Surrogate-model predictions

surrogate r2SCAN+rVV10 run on Fm-3m Li2O(111) on P63/mmc LiO(0001) finished: work of separation W_sep = 1.38 J m-2
surrogate r2SCAN+rVV10 run on Ta-terminated TaN(10−12) (tungsten carbide type) with a V(110) overlayer (remark: this method has passed no lab check, and failed one on pairs that react) finished: work of separation W_sep = 4.3 J m-2
surrogate r2SCAN+rVV10 run on TbHg(111) grown on Cu2CdSnTe4(001) (remark: this method failed a lab check: work of separation) finished: work of separation W_sep = 2.25 J m-2
surrogate r2SCAN+rVV10 run on Pt(111) grown on Mg(10-11) finished: work of separation W_sep = 3.9 J m-2
surrogate r2SCAN+rVV10 run on Ta3Al2C(100) grown on SiO2(001) (I-42d) (remark: this method failed a lab check: work of separation) finished: work of separation W_sep = 2.78 J m-2
surrogate r2SCAN+rVV10 run on WB(001) grown on Au(111) finished: work of separation W_sep = 2.46 J m-2
surrogate r2SCAN+rVV10 run on HfH2(101) grown on Ta2B(211) finished: work of separation W_sep = 3.22 J m-2
surrogate r2SCAN+rVV10 run on P63/mmc Co(0001) on F-43m ZnTe(111)A (remark: this method failed a lab check: work of separation) finished: work of separation W_sep = 1.49 J m-2
surrogate r2SCAN+rVV10 run on NbGe2(0001) grown on MoSe2(0001) (remark: this method failed a lab check: work of separation) finished: work of separation W_sep = 0.71 J m-2
surrogate r2SCAN+rVV10 run on Gd2BiO2(001) grown on Ac(110) finished: work of separation W_sep = 2.57 J m-2
surrogate r2SCAN+rVV10 run on AgCd2GaS4(010) grown on BeTe(111)B finished: work of separation W_sep = 0.81 J m-2
surrogate r2SCAN+rVV10 run on PtSn2(111) grown on HoS(100) finished: work of separation W_sep = 1.22 J m-2
surrogate r2SCAN+rVV10 run on AlF3(01-12) grown on Ba2ZrS4(001) finished: work of separation W_sep = 0.76 J m-2
surrogate r2SCAN+rVV10 run on HfMo2(111) grown on K2S(111) (remark: this method failed a lab check: work of separation) finished: work of separation W_sep = 1.41 J m-2
surrogate r2SCAN+rVV10 run on ZrGeTe4(010) grown on BaSrTi2O6(100) [perovskite (110)] finished: work of separation W_sep = 0.32 J m-2
surrogate r2SCAN+rVV10 run on Zr3O(0001) grown on NiMnSb(111) finished: work of separation W_sep = 3.36 J m-2
surrogate r2SCAN+rVV10 run on InP(100) grown on BeTe(100) finished: work of separation W_sep = 2.02 J m-2
surrogate r2SCAN+rVV10 run on Gd2BiO2(103) grown on Mg2Si(111) (remark: this method failed a lab check: work of separation) finished: work of separation W_sep = 1.02 J m-2
surrogate r2SCAN+rVV10 run on Yb(111) grown on ScAlO3(110) (remark: this method failed a lab check: work of separation) finished: work of separation W_sep = 1.48 J m-2
surrogate r2SCAN+rVV10 run on hexagonal Co(0001) grown on Sr4P2O(101) (remark: this method failed a lab check: work of separation) finished: work of separation W_sep = 1.71 J m-2
surrogate r2SCAN+rVV10 run on Im-3m Ta(100) on Fm-3m KBr(100) (remark: this method failed a lab check: work of separation) finished: work of separation W_sep = 0.47 J m-2
surrogate r2SCAN+rVV10 run on BaO-terminated cubic perovskite-type BaSnO3(001) with a K(110) overlayer (remark: this method failed a lab check: a work of adhesion's change between two substrates) finished: work of separation W_sep = 0.52 J m-2
surrogate r2SCAN+rVV10 run on P63/mcm Ti5Si3(10-10) on Fd-3m MgSc2S4(110) (remark: this method failed a lab check: work of separation) finished: work of separation W_sep = 2.31 J m-2
surrogate r2SCAN+rVV10 run on Ti2AlC(0001) grown on InNbO4(010) (remark: this method failed a lab check: work of separation) finished: work of separation W_sep = 3.89 J m-2
surrogate r2SCAN+rVV10 run on Pt(100) grown on PrOCl(001) (remark: this method failed a lab check: work of separation) finished: work of separation W_sep = 0.89 J m-2
surrogate r2SCAN+rVV10 run on P-4m2 AlInAs2(001) [zincblende (100)] on P-3m1 SrZn2As2(10-11) finished: work of separation W_sep = 0.76 J m-2
surrogate r2SCAN+rVV10 run on Pd20Te7(11-20) grown on ZrS(001) finished: work of separation W_sep = 1.03 J m-2
surrogate r2SCAN+rVV10 run on P4/mmm MnIr(112) on P63/mmc TlInS2(10-12) (remark: this method failed a lab check: work of separation) finished: work of separation W_sep = 2.05 J m-2
surrogate r2SCAN+rVV10 run on Pt3Ge(112) grown on δ-NbN(100) finished: work of separation W_sep = 2.51 J m-2
surrogate r2SCAN+rVV10 run on wurtzite-type GaN(11−20) with a CuAu(101) overlayer (remark: this method failed its lab check) finished: work of separation W_sep = 1.42 J m-2
surrogate r2SCAN+rVV10 run on Ti3AlC(111) grown on La2GeI2(0001) (remark: this method failed a lab check: work of separation) finished: work of separation W_sep = 0.67 J m-2
surrogate r2SCAN+rVV10 run on Cu2CdGeTe4(103) grown on hexagonal MoS2(0001) finished: work of separation W_sep = 0.23 J m-2